{"compound": "amorphous Si0.37Mg0.28Y0.22Nb0.13OxNy (N/(N+O) = 0.18)", "method": "ML-DFT (r2SCAN)", "remark": "a learned potential made the glass", "static relative permittivity εr": 12.4}
{"compound": "Mg2YTaO6", "space_group": "R3", "method": "ML-DFT (r2SCAN)", "remark": "without LO-TO splitting", "highest optical phonon frequency at Γ [cm-1]": 775}